ML-r²SCAN predicts that Zn4CaSi3 [P4/mmm] has a transverse speed of sound of 2.9 km/s.

ML-r²SCAN predicts that Sc2Ir5SiB2 [P4/mbm] has a transverse speed of sound of 3.1 km/s.

ML-r²SCAN predicts that Al4Ta3 [R-3m] has a transverse speed of sound of 3.3 km/s.

ML-r²SCAN+rVV10 predicts that Y2NpSb6Pd [C2/m] has a transverse speed of sound of 2.1 km/s.

ML-r²SCAN predicts that PdSnCoO [I4mm] has a transverse speed of sound of 2.0 km/s.

ML-r²SCAN gives TiMnGa2 [P4/mmm] a transverse speed of sound of 3.2 km/s.

ML-r²SCAN gives SnCa2SrO5 [Immm] a transverse speed of sound of 3.5 km/s.

ML-r²SCAN predicts that Sc2BaSi2O7H2 [P-1] has a transverse speed of sound of 3.5 km/s.